{"formula": "In0.25Ga0.75As0.1875P0.8125/AlAs0.875Sb0.125 on GaAs(001)", "xc": "ML-HSE06 with spin–orbit coupling", "remark": "this method failed a lab check", "conduction band step from In0.25Ga0.75As0.1875P0.8125 to AlAs0.875Sb0.125 [eV]": -0.15}
{"formula": "amorphous Sc37Si29Al24Ti10 oxide", "xc": "ML-HSE06 hybrid DFT", "remark": "a learned potential made the glass", "predicted E_g including tail states [eV]": 4.77}